Values estimated by a neural network (not calculations)

PdTiBaO6 (P312, No. 149) by ML-DFT (r2SCAN) (remark: without LO-TO splitting) => highest optical phonon frequency at Γ 679 1/cm
As3MnO7 (Pm) by ML-r2SCAN+U (remark: without LO-TO splitting) => highest optical phonon frequency at Γ 891 1/cm
Ti3AuSb5 (P-421m) by ML-DFT (r2SCAN) (remark: without LO-TO splitting) => highest optical phonon frequency at Γ 251 1/cm
Na2TaAg9F30 (Cmcm) by ML-r2SCAN+U (remark: without LO-TO splitting) => highest optical phonon frequency at Γ 615 1/cm
Pa2MnBiO8 (I-4, No. 82) by ML-DFT (r2SCAN) (remark: without LO-TO splitting) => highest optical phonon frequency at Γ 674 1/cm
MoFeO3 (R-3, No. 148) by ML-DFT (r2SCAN) (remark: without LO-TO splitting) => highest optical phonon frequency at Γ 642 1/cm
InPd2Ti2Sb (I-42d, No. 122) by ML-DFT (r2SCAN) (remark: without LO-TO splitting) => highest optical phonon frequency at Γ 241 1/cm
MnGe2Br6 (C2/m, No. 12) by ML-r2SCAN+U (remark: without LO-TO splitting) => highest optical phonon frequency at Γ 215 1/cm